Crystal, Space group, Case, Functional, Remark, Result
MoMgSr2N4, "Pmmn, #59", -, ML-r²SCAN, -, enthalpy of formation -1.05 eV/atom
BP, "P63mc, #186", H interstitial, ML-HSE06, further charges may be stable, (0/+1) charge transition level above the VBM 0.81 eV
La2Ni, "Immm, #71", -, ML-r²SCAN, -, estimated band gap 0.00 eV
aluminum calcium oxide glass (Ca/(Al+Ca) = 0.48), -, -, ML-r2SCAN+rVV10, a learned potential made the glass, modulus of elasticity 93 GPa
"glassy Ni–Co–B (48 at.% Ni, 22 at.% Co and 30 at.% B)", -, -, ML-r²SCAN, a learned potential made the glass; the modulus is about 15% above a fully relaxed glass's, modulus of elasticity 163 GPa
RbCs4F5, "I4/m, #87", -, ML-r²SCAN, -, estimated band gap 6.16 eV
amorphous Ta58Si29Al13 oxynitride with 28% N, -, -, ML-r2SCAN+rVV10, a learned potential made the glass, volumetric mass density 6.41 g cm⁻³
Y4LaP5, "Immm, #71", -, ML-r²SCAN, -, plasma energy 1.25 eV
monolayer phosphorene in contact with Nb(110), -, -, ML-r2SCAN+rVV10 with HSE06 band edges, this method failed a lab check, E_c − E_F at the interface 0.60 eV
In-Zn-Ga-O glass (cation ratio In:Zn:Ga = 42:33:25), -, -, ML-r2SCAN+rVV10, a learned potential made the glass, modulus of elasticity 103 GPa
junction between AgTaO3 and KNbO3 on a (001) LaScO3 substrate, -, -, an ML model of a dielectric-dependent hybrid+SOC, this method failed a lab check, conduction band offset E_c(second layer) − E_c(first layer) -0.73 eV
junction between ZnSe0.5625S0.4375 and Al0.8125Ga0.1875As0.625P0.375 on a (110) Ge substrate, -, -, ML-HSE06+SOC, this method failed a lab check, valence band offset E_v(first layer) − E_v(second layer) -0.67 eV
Rh9Al7Mn3Ti9, "P4/mmm, #123", -, ML-r²SCAN, -, plasma energy 2.23 eV
amorphous Si82In11Zr7 oxide, -, -, ML-r2SCAN+rVV10, a learned potential made the glass, formation energy per atom -2.87 eV/atom
AlAuTh, "F-43m, #216", -, ML-r²SCAN, -, bulk modulus 98 GPa
amorphous SiO2–HfO2 dielectric stack incorporating a layer of Ba–Lu–O with cation fractions of 75% Ba and 25% Lu, -, -, ML-r²SCAN, a learned potential made the glass; this method failed a lab check; the HfO2 is largely crystalline, change in threshold voltage -1.128 V